Learned estimates of DFT results for known or invented materials (not first-principles results)

At the ML-r2SCAN+rVV10 level, the IrO2(101)–AgMg(110) interface (remark: this method failed a lab check) shows a work of separation of 2.86 J/m². At the ML-r2SCAN+rVV10 level, the diamond-structured C(110)–Ga(010) interface (remark: this method failed a lab check) shows a work of separation of 3.15 J/m².